Surrogate-model predictions

Compound & Space group & System & Theory & Migration barrier [eV] \\
\hline
ZrSiO4 & I41/amd & Ag migration by the interstitial mechanism, zircon-type, charge +2 & estimated r2SCAN & 0.26 \\
monoclinic InGaZnO$_{4}$ (indium gallium zinc oxide) & P2/m, No. 10 & $\mathrm{Ti_{i}}$ diffusion, ordered crystalline, +3 charge state & ML-estimated r2SCAN & 1.34 \\
cubic BAs (boron monoarsenide) & F-43m, No. 216 & $\mathrm{Re_{i}}$ diffusion, zinc-blende, +1 charge state & estimated r2SCAN & 1.77 \\
trigonal GeO$_{2}$ (germanium(IV) oxide) & P3$_{1}$21, No. 152 & $\mathrm{Mn_{i}}$ diffusion, α-quartz, +4 charge state & ML-HSE06 & 0.86 \\
ZnSe (zinc monoselenide) & - & $\mathrm{Va_{Zn}}$-mediated $\mathrm{Sn_{Zn}}$ diffusion, -2 charge state & ML-r2SCAN & 1.58 \\
tetragonal ZrO$_{2}$ (zirconium(IV) oxide) & P4$_{2}$/nmc, No. 137 & $\mathrm{Fe_{i}}$ diffusion, tetragonal, neutral & ML-estimated r2SCAN & 1.49 \\
GaN & P63mc & Ag migration by the interstitial mechanism, wurtzite, charge +1 & estimated r2SCAN & 0.76 \\
cubic SiC (carborundum) & F-43m, No. 216 & $\mathrm{Va_{C}}$-mediated $\mathrm{W_{C}}$ diffusion, 3C, -2 charge state & ML-HSE06 & 4.8 \\
monoclinic HfO$_{2}$ (hafnium(IV) oxide) & P2$_{1}$/c, No. 14 & $\mathrm{Co_{i}}$ diffusion, monoclinic, +3 charge state & ML-estimated r2SCAN & 3.69 \\
InP & F-43m & He migration by the interstitial mechanism, zinc-blende, charge 0 & ML-estimated r2SCAN & 0.87 \\
hexagonal MoS$_{2}$ (moly disulfide) & P6$_{3}$/mmc, No. 194 & $\mathrm{Al_{i}}$ diffusion, bulk 2H, +3 charge state & ML-r2SCAN & 1.17 \\
rhombohedral Al$_{2}$O$_{3}$ (aluminum(III) oxide) & R-3c, No. 167 & $\mathrm{Mn_{i}}$ diffusion, corundum, +4 charge state & surrogate HSE06 & 3.83 \\
SnO2 & P42/mnm & W migration by the vacancy mechanism, rutile, on Sn's site, paired with a vacancy of Sn, charge -4 & estimated r2SCAN & 3.41 \\
Al (aluminium) & - & $\mathrm{Va_{Al}}$-mediated $\mathrm{B_{Al}}$ diffusion & ML-r2SCAN & 1.21 \\
cubic ZnS (zinc monosulfide) & F-43m, No. 216 & $\mathrm{Va_{Zn}}$-mediated $\mathrm{Sn_{Zn}}$ diffusion, zinc-blende, neutral & ML-estimated r2SCAN & 1.61 \\
cubic SiGe & F-43m, No. 216 & $\mathrm{S_{i}}$ diffusion, ordered zinc-blende, -2 charge state & estimated r2SCAN & 1.28 \\
tetragonal HfSiO$_{4}$ (hafnium(IV) silicate) & I4$_{1}$/amd, No. 141 & $\mathrm{Mn_{i}}$ diffusion, zircon-type, neutral & estimated r2SCAN & 0.55 \\
YOF & R-3m & N migration by the interstitial mechanism, rhombohedral, charge -1 & ML-HSE06 & 1.53 \\
cubic Y$_{3}$Al$_{5}$O$_{12}$ (yttrium aluminium garnet) & Ia-3d, No. 230 & $\mathrm{Se_{i}}$ diffusion, garnet, neutral & ML-predicted HSE06 & 0.82 \\
MgO & Fm-3m & P migration by the vacancy mechanism, rock-salt, on Mg's site, paired with a vacancy of Mg, charge -1 & ML-estimated r2SCAN & 2.71 \\
ZnTe (zinc telluride) & - & $\mathrm{Ta_{i}}$ diffusion, +3 charge state & ML-r2SCAN & 1.26 \\
rhombohedral LiTaO$_{3}$ (lithium metatantalate) & R3c, No. 161 & $\mathrm{Ru_{i}}$ diffusion, rhombohedral, +4 charge state & surrogate r2SCAN & 3.1 \\
cubic Y$_{2}$O$_{3}$ (yttrium sesquioxide) & Ia-3, No. 206 & $\mathrm{Ba_{i}}$ diffusion, bixbyite, +2 charge state & surrogate r2SCAN & 1.89 \\
cubic C (carbon) & Fd-3m, No. 227 & $\mathrm{As_{i}}$ diffusion, diamond-cubic, +1 charge state & ML-HSE06 & 4.03 \\